## a-Sc24.4Si14.9O49.2N11.5
an ML model of a learned potential results
mass density (ρ): 3.38 g/cc

## a-Mg19.3Si14.8Ta7O43.5N15.3
an ML model of a learned potential results
mass density (ρ): 4.09 g/cc

## a-GaAsTeSe (atomic ratio Ga:As:Te:Se = 7:46:28:19)
an ML model of a learned potential results
mass density (ρ): 4.92 g/cc

## amorphous As40Sb14Si7Te39
an ML model of a learned potential results
mass density (ρ): 5.24 g/cc

## a-La21.9Si11.3Ta3.3O63.6
an ML model of a learned potential results
mass density (ρ): 5.47 g/cc

## a-Si19.9La15.1Ti1.8O56.8N6.3
an ML model of a learned potential results
mass density (ρ): 4.30 g/cc

## amorphous Sr64Si36 oxynitride with 40% N
an ML model of a learned potential results
mass density (ρ): 4.01 g/cc

## a-Al16.9Mg12Si11.2O59.8
an ML model of a learned potential results
mass density (ρ): 2.69 g/cc

## a-Si18.8Sc13.4Al4O63.8
an ML model of a learned potential results
mass density (ρ): 2.79 g/cc

## amorphous Al41Ga33La26 oxide
an ML model of a learned potential results
mass density (ρ): 4.39 g/cc

## a-AlAsTeSe (atomic ratio Al:As:Te:Se = 8:14:50:28)
an ML model of a learned potential results
mass density (ρ): 5.05 g/cc

## amorphous gallium-arsenic-sulfur (14 at.% Ga, 24 at.% As and 62 at.% S)
an ML model of a learned potential results
mass density (ρ): 3.05 g/cc

## a-GaGeSeS (atomic ratio Ga:Ge:Se:S = 11:24:7:58)
an ML model of a learned potential results
mass density (ρ): 2.97 g/cc

## a-SnGeTe (atomic ratio Sn:Ge:Te = 18:30:52)
an ML model of a learned potential results
mass density (ρ): 5.68 g/cc

## amorphous Ho41Si40Ta19 oxide
an ML model of a learned potential results
mass density (ρ): 5.04 g/cc

## a-Si33La3.7O46.9N16.5
an ML model of a learned potential results
mass density (ρ): 2.94 g/cc